lanthanum yttrium cadmium oxide La3YCd2O6 (P-42m, no. 111) by ML-r²SCAN+rVV10 -> width of hyperbolic range 0.625 eV
Y-Au-Ga compound Y2Au3Ga2 (C2/m, no. 12) by ML-r²SCAN -> highest plasma frequency 4.78 eV
Y2Mg2Si2Te (P63/mmc, no. 194) by ML-r²SCAN+rVV10 -> vibrational free energy (200 K) 15.0 meV/atom
CaGa2TeO6 (C2/c, no. 15) by ML-r²SCAN shifted to the HSE06 gap -> predicted onset above band gap 0.069 eV
Ac3GdV4O16 (C222) by ML-r²SCAN shifted to the HSE06 gap -> onset of direct absorption at 10 per μm 5.29 eV
Rb3Ba3CaSb5O18 (P63mc, no. 186) by ML-r²SCAN -> electron polaron binding 122 meV
CsLa3TaNb2BiO14 (P-1, no. 2) by ML-r²SCAN -> hole Frohlich coupling 7.1
iridium zinc phosphide Ir3Zn3P4 (P1, no. 1) by ML-r²SCAN+rVV10 -> density 9.8 g/cm³